Surrogate-model predictions for possibly hypothetical materials:

According to ML-r2SCAN meta-GGA, Sc2AlZn [#123] has a predicted band gap of 0.00 eV.

At the ML-r2SCAN+rVV10 level, Ge3TeSe8 [R-3m] shows a ΔHf of -0.16 eV atom⁻¹.

At the ML-r2SCAN+U and HSE06 level, CaMnV3HgF15 [#3] shows a low-frequency dielectric constant of 7.5.

At the ML-r2SCAN+rVV10 with HSE06 band edges level, Pmmn Ag3Sn(001) on Pmn21 AgCu2PS4(110) (remark: this method failed a lab check) shows a φBn of 1.43 eV.

According to ML-HSE06 hybrid DFT, BiPoOPBr2 [Pmm2] has a predicted band gap of 1.26 eV.

According to ML-r2SCAN meta-GGA, DyOsSi3 [I4mm] has a plasma frequency of 4.25 eV.

According to ML-r2SCAN meta-GGA, the (101) surface of LaNiRhSbP [#129] has a work function φ of 3.01 eV.

According to ML-r2SCAN+rVV10 with HSE06 band edges, trigonal Ac2O3 (0001) on tetragonal Ba3SiO5 (110) has a VBM of Ac2O3 relative to Ba3SiO5 of -0.30 eV.